| compound | method | remark | hole barrier from the first layer into the second [eV] |
|---|---|---|---|
| K0.5Na0.5TaO3/SrZrO3 interface on a (001) LSAT substrate | an ML model of a dielectric-dependent hybrid+SOC | this method failed a lab check | 0.09 |